Calculated results with some random noise added

3C-SiC, single Al atom replacing Si adjacent to substitutional O on the C site; approximate HSE06; energy gain upon Al_Si(-1) + O_C(+2) → Al_Si–O_C(+1) 2.06 eV
alpha-Al2O3 in R-3c, single Ca atom replacing Al directly beside one Cu atom in an interstitial position; approximate HSE06 (remark: Ca_Al–Cu_i(+3) may not be converged); binding energy with the Fermi level at the valence band's top -0.49 eV
germanium, substitutional Bi on the Ge site as a nearest neighbour of one Ga atom in place of a host Ge atom; approximate HSE06; binding energy when E_F lies at the valence band's top 0.45 eV
zinc-blende GaP, N on P's site next to N on P's site; approximate HSE06; binding energy evaluated at the valence band's top -0.26 eV
wurtzite BeO in P63mc, vacancy on the O sublattice in the first coordination shell of one H atom in an interstitial position; approximate HSE06 (remark: the atom fills the vacancy); binding energy (positive if they attract) (v_O(0) + H_i(+1) → v_O–H_i(+1)) 3.52 eV
bulk 2H-WSe2, O on Se's site next to Ta on W's site; approximate HSE06; binding energy of the 0 complex 0.26 eV
monoclinic Ga2O3, nearest-neighbor pair of interstitial O and a Hf atom occupying a Ga site; approximate HSE06; binding energy associated with Hf_Ga(+1) + O_i(-2) → Hf_Ga–O_i(-1) 1.6 eV
SiGe, ordered as zinc blende (the real alloy is random), single Si vacancy in the first coordination shell of As substituting for Si; approximate HSE06 (remark: As_Si–v_Si(+1) can rearrange into a lower defect); binding energy (positive if they attract) (As_Si(+1) + v_Si(0) → As_Si–v_Si(+1)) 0.14 eV
wurtzite GaN in P63mc, Ca atom occupying a Ga site next to the Ga vacancy; approximate HSE06 (remark: the host may rearrange around Ca_Ga–v_Ga(-1); Ca_Ga–v_Ga can rearrange into a lower defect); binding energy (positive if they attract) (Ca_Ga(-1) + v_Ga(0) → Ca_Ga–v_Ga(-1)) 1.35 eV
wurtzite AlN, single Al vacancy next to the N vacancy; approximate HSE06 (remark: v_Al can rearrange into a lower defect); binding energy when E_F lies at the valence band's top 1.51 eV
zinc-blende GaAs, single Ga vacancy directly beside the C-on-As substitution; approximate HSE06 (remark: C_As–v_Ga can rearrange into a lower defect; v_Ga can rearrange into a lower defect); pair binding energy at total charge -1 -0.16 eV
silicon, complex of a N_Si substitution and a Ni interstitial; approximate HSE06; energy lowering upon pairing, N_Si(+1) + Ni_i(0) → N_Si–Ni_i(+1) 0.85 eV